an ML model of a dielectric-dependent hybrid + SOC gives K0.5Na0.5Sb0.75N0.25O3/AgTaO3 on BiAl0.75Sc0.25O3(001) (remark: this method failed a lab check) a band offset CBM(AgTaO<sub>3</sub>) − CBM(K<sub>0.5</sub>Na<sub>0.5</sub>Sb<sub>0.75</sub>N<sub>0.25</sub>O<sub>3</sub>) of 1.4 eV. ML-r2SCAN+rVV10 predicts that BL Zr<sub>2</sub>PS<sub>2</sub> (remark: this method failed a lab check) has a work of adhesion (W<sub>ad</sub>) of 0.33 J/m^2. ML-DFT-HSE06 predicts that Rb(H<sub>2</sub>S)(SH) in #12 has an estimated energy band gap of 4.9 eV. ML-DFT-r2SCAN gives ThRu<sub>3</sub>C in #221 an estimated energy band gap of 0.0 eV. ML-DFT-HSE06 predicts that In3SnS6 in Pmm2 has an estimated energy band gap of 0.0 eV. an ML model of a dielectric-dependent hybrid + SOC gives the β-AlGaO<sub>3</sub>/β-Al<sub>0.75</sub>In<sub>0.5</sub>Ga<sub>0.75</sub>O<sub>3</sub> interface, pseudomorphic on β-Al<sub>1.25</sub>In<sub>0.5</sub>Ga<sub>0.25</sub>O<sub>3</sub>(010) (remark: this method failed a lab check) a band offset CBM(β-Al<sub>0.75</sub>In<sub>0.5</sub>Ga<sub>0.75</sub>O<sub>3</sub>) − CBM(β-AlGaO<sub>3</sub>) of -1.1 eV. ML-DFT-r2SCAN gives Rb2NiRuO4 in P-1 a m<sub>e</sub>* of 16 mₑ. ML-r2SCAN+U predicts that Ba<sub>8</sub>HgNi<sub>7</sub>F<sub>32</sub> in #1 (at 300 K) has an isotope-pure lattice thermal conductivity (LTC) of 1.1 W m-1 K-1.